Read every value below as a machine-learned estimate of what the stated method would give, not as a calculation or measurement. Some random noise has been added.

For the Cu_i defect in the first coordination shell of Cu on the Ge sublattice in Ge (Fd-3m), the estimated HSE06 binding energy (neutral pair relative to its separate neutral parts, positive if bound) is 1.2 eV.
For an extra B atom between lattice sites as a nearest neighbour of S at an interstitial site in Ge, estimated HSE06 gives the defect binding energy (pair and separate parts all uncharged, positive means bound) as 1.4 eV.
The binding energy (cost of moving the two defects far apart, all species neutral) obtained with estimated HSE06 for the first-neighbour pair formed by an interstitial Ru atom and the Hf interstitial in Ge is about 1.5 eV.
In the case of the vacancy-centred Ga2As2V cluster in Ge (Fd-3m), the full dissociation energy (cost of separating the cluster into a vacancy and individual dopants, all neutral) from estimated HSE06 is 4.0 eV.
For interstitial O paired with Ga occupying one Si site at nearest-neighbour distance in SiGe, ordered as zinc blende (the real alloy is random), the neutral-pair binding energy (positive when the pair is more stable than its separate neutral parts) expected from estimated HSE06 is 0.19 eV.
Going by estimated HSE06, the neutral binding energy (referenced to the two isolated neutral defects, positive if pairing is favoured) for substitutional F next to Co at an interstitial site in Ge should be 2.00 eV.
We report the estimated HSE06 defect-defect binding energy for Ta substituting for Si in the first coordination shell of the Pd_Si substitutional defect in silicon (remark: all defects neutral) as 2.05 eV.
The predicted stepwise interstitial binding energy for one C atom in an interstitial position trapped by the vacancy-centred B4V cluster in silicon (remark: all defects neutral), using estimated HSE06, is 2.8 eV.
In estimated HSE06, the total complex binding energy (summed formation energies of the neutral constituents minus that of the neutral cluster) associated with the As2P2V cluster in silicon is 7.5 eV.
With estimated HSE06, the complex binding energy (sum of the two neutral formation energies minus that of the neutral pair) for Pt on the Ge sublattice next to Mo on the Ge sublattice in germanium is 0.50 eV.
We consider the Bi2V cluster in Si (Fd-3m) with one Ti atom in an interstitial position attached, for which the estimated HSE06 attachment energy (one extra neutral interstitial joining a neutral cluster, positive if bound) is 2.0 eV.
In the estimated HSE06 description of a vacancy decorated with three Be and one P on adjacent substitutional sites in Ge (Fd-3m) (remark: all defects neutral), the total vacancy-dopant binding energy is 3.4 eV.
The estimated HSE06 prediction for the binding energy (separated minus paired, all defects neutral) of a pair of adjacent defects in SiGe, ordered as zinc blende (the real alloy is random) comprising N occupying one Ge site and Na occupying one Si site is about 3.17 eV.
This section concerns a vacant site bordered by four In in substitutional positions in germanium with an extra Pt atom between lattice sites attached, whose interstitial binding energy (relative to the existing neutral cluster and a distant neutral interstitial, positive if bound) in estimated HSE06 is 1.8 eV.
System: interstitial Nb held at a vacancy decorated with four In on adjacent substitutional sites in Si (remark: all defects neutral); functional: estimated HSE06; interstitial trapping energy: 0.7 eV.
At the estimated HSE06 level, the interstitial detachment energy (cost of moving the added interstitial far from the cluster, all species neutral) for the Cl_i defect added to a vacancy with three Al on neighbouring lattice sites in Ge (Fd-3m) is 4.15 eV.
